Estimates, from a fitted model

ML-estimated band gap [eV]:
Na2.95K0.05Sb is 1.13
double perovskite Sr2LuSbO6 (space group P21/c) is 4.06
Cs2AgBiTeI4 is 1.65
Cs3V3(AlO6)2 is 3.25
Cs2ZrCl4Br2 is 4.05
K2TlGeSe4 is 2.07
Dy9Ga5S21 is 2.64
KCr(SeO4)2 is 2.88
Sc4Nb2Cd2O13 is 3.86
Sn0.85Zr0.15O (space group P4/nmm) is 1.64
AgSnIrS4 is 1.13
Li0.9Zn0.07Si1.93Ga0.1N3 is 5.87
BaHf0.92Zr0.08N2 is 2.11
FeITe is 1.20
Cu0.75Hg0.25O is 1.37
KAl0.17Te1.83O6 is 1.88
Cs6Te2CdO10 is 3.56
SrHf0.62Ti0.38O3 is 3.64
Dy3Cd0.02Mg0.48SiS7 is 2.70
KLaSiSe4 is 2.94
GaC3S2NCl5 is 3.73
RbCd4In5Se12 is 1.70
Cs0.008K0.792Fe1.6Se2 is 0.59
K2LuO3 is 3.93
Cd0.38Zn0.62Te is 1.95
In0.15Tl0.85Sn2Br5 is 2.88
Ag2PtI6 is 1.11
Al2CuSe4 is 1.75
Cr2O2.9Se0.1 is 2.85
Cd0.98Ni0.02Cl2 is 5.74
Sm2Te2S is 1.16
RbNi(BO2)3 is 3.78